Estimates from a network trained on simulations for real and hypothetical materials:

Formula, Space group, Method, Vibrational free energy at 1000 K [meV per atom]
Y-Ga-Ag-Pd compound Y₄Ga₈AgPd, "R3, #146", ML-DFT (r2SCAN), -444
La₃IO₇, "Cmcm, #63", ML-DFT (r2SCAN), -282
scandium tungsten nitride ScWN₃, "Ama2, #40", ML-DFT (r2SCAN), -193
Ga3SbSeS2, Cm, ML-r²SCAN+rVV10, -391